Estimates, from a fitted model

Columns: ML-estimated formation enthalpy [eV per atom]; ML-estimated atomic volume [Å³]; ML-estimated bulk modulus [GPa]; ML-estimated shear modulus [gigapascals]
orthorhombic lutetium germanide Lu₅Ge₄ (#62) is -0.9, 22, 90, 47.1
TePt2 is -0.18, 19.2, 120, 38.3
Ge1 N1 is -0.18, 13.8, 80, 60
BiNi₃ intermetallic is -0.02, 13.9, 140, 46.7
H3 S3 Y1 is -1.0, 16.1, 31, 17.9
LiDy2 is -0.01, 29, 32, 14.5
lithium selenide LiSe is -1.0, 19.8, 27, 16.2
Zn2InGa is -0.04, 18.6, 60, 16.2